Estimates, from a fitted model

# ML-estimated volume per atom [Å³ per atom]; ML-estimated Debye temperature [K]
LiCa10MgPt9: 22.2 230
MnHoS2I: 26.2 189
GdTl2: 26.5 155
TlCuH6C5N3O: 11.89 223
Ga5Bi3O12: 12.90 378
RbSbP2S6: 25.4 196
Na3Ti2Cs3F12: 16.80 285
K3Ge13: 24.1 276
Si3OC2: 11.31 866
H6AuC7O3F: 11.01 234
ZnNiAs4O12: 12.02 432
MgPdS2 (#63): 18.15 308
In2BiTe4Cl7: 30.8 149
TmSiZn2: 17.84 355
SrTiOF4: 13.33 362
Co0.9Mn0.1: 11.47 441
Tl3SrAgSeF4: 20.9 182
K2B4Pd11: 14.82 265
Cs3Os7O15F17: 16.12 185
K2Al2Bi3: 33.6 153
KSi4O3N2H4I: 16.17 276
HC4SCl3 (#33): 17.13 198
Ti2O3F6: 13.09 344
EuY2IO4: 17.64 296